# Machine-learning estimates

Within ML-r2SCAN, Hg3Cd2Te5 in P3_221, trigonal is found to have a mean linear CTE at room temperature of 12.9 ppm/K.

Within ML-r2SCAN, quasi-harmonic to first order, Pb2Bi2O7 in Ima2, orthorhombic is found to have an αV/3 at room temperature (r2SCAN) of 8.2 ppm/K.

Ga3AlSb4 in P-43m, cubic was studied in ML-r2SCAN+rVV10, where its mean linear CTE at room temperature equals 5.9 ppm/K.

Within ML-r2SCAN, quasi-harmonic to first order, La2PrGe6 in Immm, orthorhombic is found to have an αV/3 at room temperature (r2SCAN) of 15.2 ppm/K.

Within ML-r2SCAN, quasi-harmonic to first order, Sr3Ca5Cd4F24 in Pa-3, cubic is found to have an αV/3 at room temperature (r2SCAN) of 16.3 ppm/K.

Ag2MgCl4 in Fd-3m was studied in ML-r2SCAN+rVV10, quasi-harmonic to first order, where its αV/3 at room temperature (r2SCAN) equals 18.5 ppm/K.

Within ML-r2SCAN, quasi-harmonic to first order, Zr6Sc4TlN7 in P6_3/mmc, hexagonal is found to have an αV/3 at room temperature (r2SCAN) of 7.4 ppm/K.

Sc2Cd2N in P-3m1, trigonal was studied in ML-r2SCAN, quasi-harmonic to first order, where its αV/3 at room temperature (r2SCAN) equals 13.0 ppm/K.

Ba2RhP in Amm2, orthorhombic was studied in ML-r2SCAN, where its mean linear CTE at room temperature equals 13.9 ppm/K.

Within ML-r2SCAN, quasi-harmonic to first order, GaBO3 in P6_322, hexagonal is found to have an αV/3 at room temperature (r2SCAN) of 5.9 ppm/K.

Within ML-r2SCAN, MnC2 in I4/mmm, tetragonal is found to have a mean linear CTE at room temperature of 8.4 ppm/K.

Mg3Sb4S9 in C2/m, monoclinic was studied in ML-r2SCAN+rVV10, quasi-harmonic to first order, where its αV/3 at room temperature (r2SCAN) equals 13.0 ppm/K.

Within ML-r2SCAN+rVV10, quasi-harmonic to first order, LiSbTe2 in Pnnm is found to have an αV/3 at room temperature (r2SCAN) of 27.8 ppm/K.

Zn4CdSe2S3 in P3m1, trigonal was studied in ML-r2SCAN, quasi-harmonic to first order, where its αV/3 at room temperature (r2SCAN) equals 7.0 ppm/K.

Rb2SrF4 in Pbam, orthorhombic was studied in ML-r2SCAN, where its mean linear CTE at room temperature equals 25.9 ppm/K.

SrCo2Si2 in I4/mmm, tetragonal was studied in ML-r2SCAN, where its mean linear CTE at room temperature equals 10.3 ppm/K.

Ir2C in P-3m1, trigonal was studied in ML-r2SCAN, where its mean linear CTE at room temperature equals 6.2 ppm/K.

Ca5Bi2Sb3Au5 in P4/mmm, tetragonal was studied in ML-r2SCAN, quasi-harmonic to first order, where its αV/3 at room temperature (r2SCAN) equals 18.3 ppm/K.

lithiotantite (LiTa3O8) was studied in ML-r2SCAN, quasi-harmonic to first order, where its αV/3 at room temperature (r2SCAN) equals 8.7 ppm/K.

K4BiSb3 in P-43m, cubic was studied in ML-r2SCAN+rVV10, where its mean linear CTE at room temperature equals 26.6 ppm/K.

Within ML-r2SCAN, quasi-harmonic to first order, CoNi6Pd in P4/mmm, tetragonal is found to have an αV/3 at room temperature (r2SCAN) of 11.6 ppm/K.

Within ML-r2SCAN, YB12 in Fm-3m is found to have a mean linear CTE at room temperature of 4.1 ppm/K.

K2V2AgAsO8 in P21/c was studied in ML-r2SCAN, where its mean linear CTE at room temperature equals 17.3 ppm/K.

Within ML-r2SCAN, quasi-harmonic to first order, Ta2Nb6V11Si12Ge4 in P4mm, tetragonal is found to have an αV/3 at room temperature (r2SCAN) of 7.6 ppm/K.

Within ML-r2SCAN, quasi-harmonic to first order, Sr2CaV3O9 in Cmcm, orthorhombic is found to have an αV/3 at room temperature (r2SCAN) of 10.2 ppm/K.

Hf3SiC2 in P6_3/mmc, hexagonal was studied in ML-r2SCAN, where its mean linear CTE at room temperature equals 6.5 ppm/K.

Mg6ZnO7 in R-3, rhombohedral was studied in ML-r2SCAN, quasi-harmonic to first order, where its αV/3 at room temperature (r2SCAN) equals 10.9 ppm/K.

Ga3CuTc2Ge2 in P2_1/m, monoclinic was studied in ML-r2SCAN, quasi-harmonic to first order, where its αV/3 at room temperature (r2SCAN) equals 11.0 ppm/K.

Within ML-r2SCAN, quasi-harmonic to first order, ZnAc2S4 in Fd-3m, cubic is found to have an αV/3 at room temperature (r2SCAN) of 9.4 ppm/K.

Within ML-r2SCAN, TlCr(SeO4)2 in P-3, trigonal is found to have a mean linear CTE at room temperature of 17.0 ppm/K.

Within ML-r2SCAN, CoNi4P4Ru3 in P3m1, trigonal is found to have a mean linear CTE at room temperature of 9.4 ppm/K.

Within ML-r2SCAN, quasi-harmonic to first order, Ag2PtMoTe6 in P-6, hexagonal is found to have an αV/3 at room temperature (r2SCAN) of 12.5 ppm/K.